Estimates for ideal, clean interfaces

Formula, Theory, Remark, Interfacial work of separation [J m⁻²]
Cr5B3(001) [I4/mcm] deposited on LaMg2(100) [Fd-3m], surrogate r2SCAN+rVV10, -, 3
palladium(111) [Fm-3m] deposited on silica(10-10) [P3221], surrogate r2SCAN+rVV10, this method failed a lab check: work of separation, 2.3
gold(111) on a niobium pentoxide (100) substrate, surrogate r2SCAN+rVV10, this method failed a lab check: a work of adhesion's change between two substrates, 0.6
nickel arsenide (10-10) [P63/mmc] deposited on technetium(0001) [P63/mmc], surrogate r2SCAN+rVV10, -, 3.1